A machine-learned model estimated all of the following values to approximate the stated functional; they are not calculations or measurements. Some random noise has been added.

The entry for the Ru(0001)/B-terminated ScB2(11-21) interface after the addition of carbon at 3.2 atoms per nm² (remark: not checked against measurements) records the ML-estimated DFT (r2SCAN) film-substrate work of separation (including relaxation, with the impurity remaining on the surface where it is more stable) as 3.68 J/m².
Note on an interface between TaGe2 and Si(100) containing interstitial sulfur (remark: an idealized interface): segregation energy (negative when the best interface site is more stable than a site inside the semiconductor) with ML-estimated DFT (r2SCAN) is -2.8 eV.
In this work, the defect binding energy (pair and separate parts all uncharged, positive means bound) for an added lithium atom on top of the layer with an adsorbed cobalt atom as its nearest neighbour in 1L MoSe2 at the ML-estimated hybrid DFT (HSE06) level is 1.58 eV.
Note on the (H_{O}–Mo_{i}) defect complex in sinoite (Si2N2O): E_bind (neutral defects, positive if bound) with ML-estimated hybrid DFT (HSE06) is about 3.77 eV.
Applied to an Ag interstitial next to Sc at the Hf position in zircon-type hafnium orthosilicate, ML-estimated hybrid DFT (HSE06) gives the pair binding energy for neutral defects (isolated defects minus complex) as 6.1 eV.
For the Ru_i defect placed at the Sb-on-Si(111) interface (remark: an idealized interface), the ML-estimated DFT (r2SCAN) energy of segregation (dopant at the optimal interface site minus dopant in the semiconductor) is -1.0 eV.
Our ML-estimated hybrid DFT (HSE06) estimate of the pairing energy (neutral pair from neutral constituents, isolated defects minus complex) for a pair made of a F-for-Te substitution and a Cr interstitial defect (F_Te–Cr_i) in cubic cadmium telluride is 1.1 eV.
[ML-estimated DFT (r2SCAN)] The relaxed work of separation (impurity left on the energetically preferred surface) for Al(001) on SrVO3(110) with 12.1 atoms/nm² of zirconium where the two meet (remark: not checked against measurements) is about 2.6 J/m².
Checked the ML-estimated DFT (r2SCAN) segregation energy (final minus initial energy as the dopant leaves the semiconductor interior for the best interface site) for a-Ho0.7Si0.3O1.41N0.16 on Ge(100) with the chromium interstitial at the interface (remark: an idealized interface; a learned potential made the glass) and got about -4.3 eV.
